The reference value for the ML-estimated band gap E_g of CeSn2Te6 is 0.28 electronvolts.
The room-temperature ML-estimated formation enthalpy of Al2Lu2MnO9Si comes to -3.46 eV atom⁻¹.
The ML-estimated refractive index of Tl2Ca2Mo3O12 is of order 1.96.
We study WRh2, whose ML-estimated modulus of rigidity is 150 gigapascals.
Reminder to self: ML-estimated Debye temperature θ_D of Na0.23Ca0.77Cu3Ru4O12 = 499 K.
Na3Ta2CuSe12 (room temperature) — ML-estimated characteristic Debye temperature: 148 K
SrAsSe3 | ML-estimated longitudinal velocity | 3500 m/s
The ML-estimated fundamental gap of KAg3ZrS4 (room temperature) is 2.45 eV.